Estimates, from a fitted model

Columns: ML-estimated in-plane lattice constant [Å]; ML-estimated Debye temperature [kelvins]; ML-estimated formation enthalpy [eV per atom]; ML-estimated highest optical phonon frequency [cm⁻¹]; ML-estimated shear modulus G [GPa]
Ta0.4833Al0.01Ga0.3233Fe0.4833 (No. 194) | 5.38 357 -0.27 327 92
SmMn2Si0.75Ge1.25 (No. 139) | 4.05 380 -0.59 356 65
Zr0.92Hf0.08Br3 (No. 193) | 8.4 147 -1.62 266 9.1
VBa2AsO6 (No. 194) | 6.6 342 -2.65 871 38.8
LiSr0.99Eu0.01H3 (No. 221) | 3.88 545 -0.57 1119 42.4
RuCoLaSrO6 (No. 140) | 5.53 383 -2.36 711 58
BeNa3H5 (No. 130) | 7.1 510 -0.29 1635 18.2
Mo0.32W0.68O3 (No. 221) | 4.86 441 -2.10 843 102
Ta0.78Er0.22Zn2 (No. 227) | 8.1 325 -0.21 277 73
V2YbK2CsO8 (No. 164) | 6.30 319 -2.79 940 27.9
ScRhB2O6 (No. 148) | 4.75 665 -2.57 1238 93
Al2Sr3P6H6O18 (No. 148) | 9.0 435 -2.43 1902 31.2
Nd2MgSn2 (P4/mbm) | 8.0 257 -0.76 213 37.8
SrLa2MnO5 (I4/mcm) | 7.2 363 -3.23 657 58
SnNiB2S6 (No. 148) | 5.88 316 -0.52 871 27.6
Ni7RbB8 (No. 186) | 6.4 579 -0.25 792 102
TiLi2SeO6 (No. 146) | 5.06 573 -2.06 853 61
ErMn6Bi6 (P6/mmm) | 6.4 182 -0.15 204 26.2
Pt2CBrO2 (I4/mmm) | 6.20 166 -0.48 1703 15.4
Rb2MoH6 (Fm-3m) | 9.3 205 -0.16 1904 8.3
Cu3Nb2S2 (R-3m) | 5.85 310 -0.59 376 56
Ga2Si2O7 (P41212) | 7.1 591 -2.73 1133 66
AlAgGe (P-62m) | 7.0 302 -0.07 288 38.5
Mn2Sr2Sb2O (No. 194) | 4.49 252 -1.28 401 31.1